ML BiOI on a Pd(111) electrode
functional: ML-r²SCAN+rVV10
unrelaxed work of separation: 0.9 J/m²

ML α-In2Se3 (tetrahedral In down) on an Ir(110) electrode
functional: ML-r²SCAN+rVV10
unrelaxed work of separation: 2.7 J/m²

monolayer SnS2 on Mo(110)
functional: ML-r²SCAN+rVV10
unrelaxed work of separation: 7.7 J/m²

ML WSSe (Se side down) on a Mg(10-10) electrode
functional: ML-r²SCAN+rVV10
unrelaxed work of separation: 0.4 J/m²

ML PtTe2 on an IrO2(110) electrode
functional: ML-r²SCAN+rVV10
unrelaxed work of separation: 1.2 J/m²

ML ZrSe2 on a TaC(100) electrode
functional: ML-r²SCAN+rVV10
unrelaxed work of separation: 1.0 J/m²

ML GaS on an As(0001) electrode
functional: ML-r²SCAN+rVV10
unrelaxed work of separation: 0.2 J/m²

ML WSe2 on a PtTe electrode
functional: ML-r²SCAN+rVV10
unrelaxed work of separation: 0.3 J/m²

monolayer PdSe2 on HfSiS
functional: ML-r²SCAN+rVV10
unrelaxed work of separation: 0.3 J/m²

monolayer MoSSe (Se side down) on VN(100)
functional: ML-r²SCAN+rVV10
unrelaxed work of separation: 0.6 J/m²

ML Bi2Te3 on a TiTe2 electrode
functional: ML-r²SCAN+rVV10
unrelaxed work of separation: 0.3 J/m²

ML MoTe2 on a Ta(110) electrode
functional: ML-r²SCAN+rVV10
unrelaxed work of separation: 1.6 J/m²

ML HfSe2 on a Ta(111) electrode
functional: ML-r²SCAN+rVV10
unrelaxed work of separation: 1.9 J/m²

ML ZrSe2 on a Ga(010) electrode
functional: ML-r²SCAN+rVV10
unrelaxed work of separation: 0.8 J/m²

ML GeSe on a NiSi2(110) electrode
functional: ML-r²SCAN+rVV10
unrelaxed work of separation: 0.7 J/m²

ML MoS2 on a Re(0001) electrode
functional: ML-r²SCAN+rVV10
unrelaxed work of separation: 1.6 J/m²

ML WSSe (Se side down) on a NiAl(110) electrode
functional: ML-r²SCAN+rVV10
unrelaxed work of separation: 0.5 J/m²

ML MoS2 on a PdTe2 electrode
functional: ML-r²SCAN+rVV10
unrelaxed work of separation: 0.3 J/m²

ML ZrSe3 on a Mg(0001) electrode
functional: ML-r²SCAN+rVV10
unrelaxed work of separation: 1.6 J/m²

monolayer WSi2N4 on Pt(110)
functional: ML-r²SCAN+rVV10
unrelaxed work of separation: 0.7 J/m²

ML WSi2N4 on a Mg(0001) electrode
functional: ML-r²SCAN+rVV10
unrelaxed work of separation: 0.2 J/m²

ML WSSe (S side down) on a Sn(100) electrode
functional: ML-r²SCAN+rVV10
unrelaxed work of separation: 0.4 J/m²

ML GeSe on a Pd(111) electrode
functional: ML-r²SCAN+rVV10
unrelaxed work of separation: 2.3 J/m²